Surrogate-model predictions

[ML-hybrid DFT (HSE06)] m-hafnium(IV) oxide, Ag–Na defect pair (Ag(Hf)–Na(Hf)) (remark: shallow levels aren't counted): (-5/-6) thermodynamic transition level above the valence band edge = 2.87 eV